Neural-network predictions

Calculations on a ZnCdSe (Zn content 43.75%)/Zn0.375Cd0.25Mg0.375Se heterostructure, strained to Zn0.4375Cd0.5625Se (001) with ML-HSE06 + spin-orbit coupling (remark: this method failed a lab check) yield a VBO (first layer relative to the second layer) of 0.3 eV.